La$_2$Mg$_3$Cu$_2$ (#12) | ML-r²SCAN | shear modulus G 21 GPa
Ba$_2$Y$_3$Pu$_3$Hf$_2$S$_{10}$ (#194) | ML-r2SCAN+rVV10 | shear modulus G 50 GPa
Y$_4$CN$_2$ (#55) | ML-r²SCAN | shear modulus G 75 GPa
FrCr$_5$S$_8$ (#12) | ML-r²SCAN | shear modulus G 42 GPa
CrGeO$_5$ (#85) | ML-r2SCAN+rVV10 | shear modulus G 40 GPa
Sr$_2$Pt$_3$Bi$_4$Ga (#115) | ML-r²SCAN | shear modulus G 16 GPa
Y$_2$CeMgC (#194) | ML-r²SCAN | shear modulus G 31 GPa
Li$_2$FeF$_7$ (#15) | ML-r2SCAN+U | shear modulus G 21 GPa
Na$_2$InNiO$_6$ (#225) | ML-r²SCAN | shear modulus G 67 GPa
Mg3HgSc8S16 (R3m) | ML-r2SCAN+rVV10 | shear modulus G 25 GPa
TiNI (#129) | ML-r2SCAN+rVV10 | shear modulus G 26 GPa
Fe$_9$Ni$_2$Pt$_6$Rh$_3$ (#12) | ML-r²SCAN | shear modulus G 80 GPa
rock-salt NpAs | ML-r²SCAN | shear modulus G 51 GPa
DyO$_2$ (#225) | ML-r²SCAN | shear modulus G 63 GPa
BaI$_2$ (#137) | ML-r²SCAN | shear modulus G 8 GPa
Y3Fe2Co6Ni (R-3m) | ML-r²SCAN | shear modulus G 39 GPa
MgRh$_5$In$_4$ (#12) | ML-r²SCAN | shear modulus G 74 GPa
Ca$_2$CoNiB$_2$ (#26) | ML-GGA-PBEsol | shear modulus G 44 GPa
Mn$_2$Ni$_4$Ge$_3$ (#99) | ML-r²SCAN | shear modulus G 45 GPa
TiPd$_5$Ge (#123) | ML-r²SCAN | shear modulus G 72 GPa
HfRh$_3$B (#221) | ML-GGA-PBEsol | shear modulus G 112 GPa
Ga$_{21}$Ni$_5$Pd$_{18}$Pt$_{35}$ (#12) | ML-r²SCAN | shear modulus G 65 GPa
Ba3InSn8 (P3m1) | ML-r²SCAN | shear modulus G 17 GPa
Cu$_6$Mn$_5$O$_{16}$ (#5) | ML-r2SCAN+U+rVV10 | shear modulus G 70 GPa
LiMg$_5$Sc$_2$CuTeSe$_8$ (#15) | ML-r²SCAN | shear modulus G 38 GPa
LiGeNbO$_5$ (#14) | ML-r²SCAN | shear modulus G 52 GPa
PbSn7Zr8O32 (I-42m) | ML-r²SCAN | shear modulus G 58 GPa
Zr$_5$Rh$_4$Sn (#123) | ML-r²SCAN | shear modulus G 33 GPa
Cu$_3$ZnIn$_8$O$_{16}$ (#1) | ML-r2SCAN+U | shear modulus G 59 GPa
Na4MgTeO6 (P-1) | ML-r2SCAN+U | shear modulus G 57 GPa
Co2NiGe (P4/mmm) | ML-r²SCAN | shear modulus G 90 GPa
BaRe$_4$B$_4$ (#162) | ML-r²SCAN | shear modulus G 90 GPa